According to ML-r2SCAN+rVV10, a Cs2Pt3S4(133) slab [Fmmm] (from the bulk band edges) has a valence band maximum below the vacuum level of 4.5 eV.
According to ML-HSE06, a Ca2Hg10GeTe2S11(10-1) slab [P21] (from the bulk band edges) has a valence band maximum below the vacuum level of 5.8 eV.
At the ML-HSE06 level, a Cs2ReN3(021) slab [Cc] (from the bulk band edges) shows a valence band maximum below the vacuum level of 3.4 eV.
According to ML-HSE06, a Cs6CdSe4(11-20) slab [P63mc] (from the bulk band edges) has a valence band maximum below the vacuum level of 3.1 eV.
At the ML-HSE06 level, a Zn2SiS5(001) slab [Imm2] (from the bulk band edges) shows a valence band maximum below the vacuum level of 6.5 eV.
According to ML-r2SCAN, the (20-1) surface of In2S3 [C2/m] (from the bulk band edges) has a valence band maximum below the vacuum level of 6.7 eV.
According to ML-r2SCAN+rVV10, a C20H26TiN4Te12S2(011) slab [P-1] (from the bulk band edges) has a valence band maximum below the vacuum level of 4.8 eV.
According to ML-r2SCAN, a Zr2OsPtSb2(112) slab [P-4m2] (from the bulk band edges) has a valence band maximum below the vacuum level of 4.4 eV.
At the ML-r2SCAN+rVV10 level, a SiAs(110) slab [Cmc21] (from the bulk band edges) shows a valence band maximum below the vacuum level of 5.2 eV.
At the ML-r2SCAN level, an Al2Ge2O7(131) slab [C2/m] (from the bulk band edges) shows a valence band maximum below the vacuum level of 8.4 eV.
At the ML-HSE06 level, a BaNiPuO6(010) slab [P21/c] (from the bulk band edges) shows a valence band maximum below the vacuum level of 6.5 eV.
According to ML-r2SCAN+rVV10, a Rb2SnS3(001) slab [C2/m] (from the bulk band edges) has a valence band maximum below the vacuum level of 5.1 eV.
At the ML-r2SCAN level, a Ca3Zn6H7C5N9(0001) slab [P-3m1] (from the bulk band edges) shows a valence band maximum below the vacuum level of 5.2 eV.
According to ML-r2SCAN, a Rb2B12F12(010) slab [C2/c] (from the bulk band edges) has a valence band maximum below the vacuum level of 6.5 eV.
At the ML-r2SCAN+rVV10 level, a Fr4Ru2OCl10(001) slab [I4/mmm] (from the bulk band edges) shows a valence band maximum below the vacuum level of 5.1 eV.
At the ML-r2SCAN+U level, a CaV2O6(001) slab [Cmme] (from the bulk band edges) shows a valence band maximum below the vacuum level of 6.9 eV.